Approximate values: calculated results with some random noise added.

Applied to F on O's site next to Lu on Hf's site in monoclinic HfO2 (P21/c), approximate PBE0 gives the association energy ((F_O–Lu_Hf)[1+] from F_O[1+] + Lu_Hf[0], positive means attraction) as about 0.67 eV.
Turning to a B–B defect pair (B_Si–B_Si) in beta-Si₃N₄ (remark: the host may rearrange around B_Si–B_Si(+1)), the approximate DFT-HSE06 association energy (Fermi level at the valence band maximum, positive means attraction) amounts to 1.46 eV.
Modelling a H–P defect pair (Hᵢ–P_Si) in hafnon (HfSiO₄) with approximate DFT-HSE06, one finds that the association energy (Fermi level at the valence band maximum, positive means attraction) is -0.28 eV.
We consider a Li–Fe defect pair (Li_Ga–Fe_Ga) in β-Ga₂O₃ (#12), for which the approximate DFT-r2SCAN association energy ((Fe_Ga–Li_Ga)[1−] from Fe_Ga[0] + Li_Ga[1−], positive means attraction) is 0.84 eV.
With the approximate DFT-HSE06 functional, the association energy (Fermi level at the host's own trapped hole's level, positive means attraction) for a H–F defect pair (Hᵢ–F_O) in monoclinic ZrHfO₄ (#7, an ordered alloy) works out to 0.27 eV.
Checked the approximate DFT-HSE06 association energy (Fermi level in the middle of the gap, positive means attraction) for N on O's site next to Si on Ga's site in beta-Ga2O3 (C2/m) and got -0.4 eV.
Q: What is the approximate DFT-r2SCAN association energy ((V_Si–Liᵢ)[1−] from V_Si[2−] + Liᵢ[1+], positive means attraction) for a Li–vacancy defect pair (Liᵢ–V_Si) in low quartz (SiO₂) (remark: the host may rearrange around v_Si–Li_i(-1); the host may rearrange around v_Si(-2))? A: 3.90 eV.
The approximate DFT-HSE06 number for the association energy ((Hf_Al–La_Al)[2+] from Hf_Al[1+] + La_Al[1+], positive means attraction) of a La–Hf defect pair (La_Al–Hf_Al) in α-Al₂O₃ is about 0.1 eV.
For a system consisting of an O–H defect pair (Oᵢ–Hᵢ) in monoclinic ZrHfO₄ (#7, an ordered alloy), the approximate PBE0 association energy ((Hᵢ–Oᵢ)[1+] from Hᵢ[1+] + Oᵢ[0], positive means attraction) is about -0.3 eV.
Turning to a N–F defect pair (N_C–F_C) in 4H-SiC (#186), the approximate DFT-r2SCAN association energy ((F_C–N_C)[2+] from F_C[1+] + N_C[1+], positive means attraction) amounts to about 0.1 eV.
Applied to a Sn–F defect pair (Sn_Ga–F_O) in monoclinic ZnGaInO₄ (#10, an ordered alloy), approximate DFT-HSE06 gives the association energy (Fermi level in the middle of the gap, positive means attraction) as -0.6 eV.
With exchange and correlation described by approximate DFT-HSE06, the association energy (Fermi level at the valence band maximum, positive means attraction) for a Si–Ga defect pair (Si_Al–Ga_Al) in w-AlN is -0.09 eV.
Result for a Sn–C defect pair (Sn_Si–C_Si) in α-quartz SiO₂ (#154), approximate DFT-r2SCAN level, association energy ((C_Si–Sn_Si)[0] from C_Si[0] + Sn_Si[0], positive means attraction): about 0.51 eV.
In the case of a vacancy–Mg defect pair (V_In–Mg_In) in bixbyite In₂O₃ (remark: Mg_In–v_In(-4) may not be converged), the association energy (Fermi level at the conduction band minimum, positive means attraction) from approximate DFT-HSE06 is about -0.87 eV.
With the approximate DFT-r2SCAN functional, the association energy ((Ba_Hf–C_O)[2−] from Ba_Hf[2−] + C_O[0], positive means attraction) for a C–Ba defect pair (C_O–Ba_Hf) in monoclinic HfO₂ (remark: Ba_Hf–C_O(-2) has rearranged away from the named sites; the host may rearrange around Ba_Hf–C_O(-2)) works out to 2.0 eV.
In this work, the association energy ((Hf_Al–Oᵢ)[2+] from Hf_Al[1+] + Oᵢ[1+], positive means attraction) for an O–Hf defect pair (Oᵢ–Hf_Al) in alpha-Al₂O₃ at the approximate DFT-HSE06 level is about -0.47 eV.
For Nb on W's site next to P on Se's site in 2H-WSe2 (P63/mmc), the approximate DFT-HSE06 association energy (Fermi level at the conduction band minimum, positive means attraction) is -1.3 eV.
